A fitted model's guesses for materials that may not exist (not simulated directly).

[ML-r2SCAN+rVV10] C16H12Cl2HgHf4O2 (P-1): electron band mass = 3.8 m_0
[ML-r2SCAN+rVV10] a-SnO2-BaO-In2O3 (22.1 mol% BaO and 10.5 mol% In2O3, balance SnO2) (remark: a learned potential made the glass): mass per unit volume = 6.25 g cm⁻³
[ML-r2SCAN+rVV10 with HSE06 band edges] monoclinic Tl2HfSe3 (P21/m), cadmium atom occupying a thallium lattice site (CdTl), optimal growth conditions for forming the defect (remark: further charges may be stable): ΔH_f (E_F = E_VBM + E_g/2) = 0.77 eV
[ML-r2SCAN] solid solution of palladium in titanium at a temperature of 500 K: grain boundary segregation free energy = -0.33 eV
[an ML model of a learned potential] a-Si0.77Sr0.23O1.77: density (d) = 2.77 g cm⁻³
[ML-r2SCAN] tetragonal Y5Al2As (I4/mcm): plasma frequency ω_p = 1.89 eV
[ML-DD-RSH-CAM] SrNb2O6 (Pbam), interstitial H (remark: further charges may be stable): (+/0) CTL above the VBM = 4.65 eV
[ML-r2SCAN+rVV10 with HSE06 band edges] InGaAlSb3 (Imm2), C on Sb's site, in the growth that favours it most (remark: further charges may be stable): ΔH_f (E_F = E_VBM + E_g/2) = 2.12 eV
[ML-r2SCAN] orthorhombic Ta2NiB10 (Pbam): plasma frequency ω_p = 3.44 eV
[ML-r2SCAN] zirconia with an AuMg metal gate, interfacial oxygen 4.5 nm⁻² (remark: a learned potential made the glass; this method failed a lab check): metal gate effective work function = 4.08 eV
[ML-r2SCANh] hexagonal Ni4Nb2O9 (P63/m) (remark: without LO-TO splitting): highest-frequency Γ mode without LO–TO splitting = 825 cm^-1
[ML-r2SCAN+U] monoclinic Sr7Cu8SnO16 (Cm): shear modulus of elasticity = 53 GPa
[ML-r2SCAN+rVV10] a-Al0.38Mg0.25Ga0.23B0.14OxNy (N/(N+O) = 0.08) (remark: a learned potential made the glass): elastic modulus (E) = 119 GPa
[ML-r2SCAN+rVV10 with HSE06 band edges] TaIr3(111) [Pm-3m] contact on Te4O9(0001) [R-3] (remark: this method failed a lab check): Schottky barrier to the conduction band = 0.94 eV
[ML-r2SCAN with HSE06's shift] a-Al2O3-B2O3-ZnO (33 mol% B2O3 and 5.8 mol% ZnO, balance Al2O3) (remark: a learned potential made the glass; this method failed a lab check): estimated optical band gap (Tauc) = 5.99 eV
[ML-r2SCAN+rVV10] amorphous Ge32S57Ag11 (remark: a learned potential made the glass): formation energy = -0.22 eV per atom
[ML-r2SCAN] orthorhombic Y6CrZn2 (Immm): estimated E_gap = 0.00 eV
[ML-r2SCAN] alumina with a BaMn metal gate (remark: a learned potential made the glass; this method failed a lab check): metal gate effective work function = 3.28 eV
[ML-r2SCAN] NiPdPtGa (Pmmm): plasma frequency ω_p = 4.43 eV
[ML-r2SCAN+rVV10] a-Ge33Sn9Te58 (remark: a learned potential made the glass): mass per unit volume = 5.62 g cm⁻³
[ML-r2SCAN+rVV10] cubic Na3AsTe3 (P213), (110) facet, from the bulk band edges: ionization potential (IP) = 4.92 eV
[ML-r2SCAN+rVV10 with HSE06 band edges] silver subfluoride (10-10) [P-3m1] contact on hafnium oxide (001) [P42/nmc] (remark: this method failed a lab check): Schottky barrier to the conduction band = 3.02 eV
[ML-r2SCAN+rVV10 with HSE06 band edges] orthorhombic In4As3P (Pmm2), interstitial hydrogen (H_i) (remark: further charges may be stable): (+/0) CTL above the VBM = 0.64 eV
[ML-r2SCAN] monoclinic Mg3SnRu2Au4O15 (P21), at 300 kelvin: lattice thermal conductivity without isotope scattering = 9.4 W m⁻¹ K⁻¹